{"compound": "KSr2Si3O9H", "space_group": "P-1, No. 2", "method": "ML-r2SCAN, with HSE06's ε∞", "static dielectric constant ε_0": 7.3}
{"compound": "TaLaRa2O6", "space_group": "C2/m, No. 12", "method": "ML-DFT-r2SCAN", "static dielectric constant ε_0": 42.0}
{"compound": "TcReTe4", "space_group": "P-1, No. 2", "method": "ML-DFT-r2SCAN", "static dielectric constant ε_0": 17.2}
{"compound": "SnCuHo3S7", "space_group": "P63, No. 173", "method": "ML-r2SCAN and r2SCAN+rVV10", "static dielectric constant ε_0": 15.0}
{"compound": "ScMgCsTe3", "space_group": "Cmcm, No. 63", "method": "ML-DFT-r2SCAN", "static dielectric constant ε_0": 13.8}
{"compound": "V2Ni2SrS8", "space_group": "I41cd, No. 110", "method": "ML-r2SCAN+U and HSE06", "static dielectric constant ε_0": 12.2}
{"compound": "ZrPb2SiO6", "space_group": "P4mm, No. 99", "method": "ML-DFT-r2SCAN", "static dielectric constant ε_0": 71}
{"compound": "Sn4S5", "space_group": "P213, No. 198", "method": "ML-DFT-r2SCAN", "static dielectric constant ε_0": 26.4}
{"compound": "NpSrRb2S4", "space_group": "P2/m, No. 10", "method": "ML-r2SCAN and r2SCAN+rVV10", "static dielectric constant ε_0": 10.3}
{"compound": "Sn2OF3", "space_group": "Pm, No. 6", "method": "ML-PBEsol+U", "static dielectric constant ε_0": 15.7}
{"compound": "SnTh2O5", "space_group": "P21/m, No. 11", "method": "ML-DFT-HSE06", "static dielectric constant ε_0": 24.4}
{"compound": "rocksalt TmN", "method": "ML-DFT-r2SCAN", "static dielectric constant ε_0": 77}